# Values estimated by a neural network (not first-principles results)

1. Ca6PrAlAs6 (I4/mmm, no. 139): ML-HSE (remark: 4f levels left out) predicted band gap 0.3 eV
2. AlBO3 (P-1, no. 2): ML-HSE predicted band gap 7.7 eV
3. SnCdS2 (C2, no. 5): ML-HSE predicted band gap 1.8 eV
4. Li4CaMo3O12 (P2/c, no. 13): ML-HSE predicted band gap 4.8 eV
5. CsS2Br6 (P-1, no. 2): ML-HSE predicted band gap 2.1 eV
6. CaMoN2 (I4/m, no. 87): ML-HSE predicted band gap 0.0 eV
7. Zn2In2Te5 (P-3m1, no. 164): ML-G0W0 with spin-orbit coupling predicted band gap 0.7 eV
8. C2H6N8O3Pb (P2_1/c, no. 14): ML-HSE predicted band gap 4.6 eV
9. BaSe (P6_3/mmc, no. 194): ML-HSE predicted band gap 2.7 eV
10. Sr2GeTe4 (P2_1/m, no. 11): ML-HSE predicted band gap 0.8 eV
11. CsSr4YAs4 (Pmc21): ML-HSE predicted band gap 1.6 eV
12. HgCd2Se2Te (Cmc2_1, no. 36): ML-G0W0 with spin-orbit coupling predicted band gap 0.9 eV
13. Tl2ZnSrF6 (Fm-3m, no. 225): ML-HSE predicted band gap 5.6 eV
14. Cs2Rb2SbAsBr10 (R3m, no. 160): ML-HSE predicted band gap 2.5 eV
15. Ag2(SeO3)(SeO4) (P1, no. 1): ML-HSE predicted band gap 2.6 eV
16. Ca2ZnZrS5 (Cmc2_1, no. 36): ML-HSE predicted band gap 1.8 eV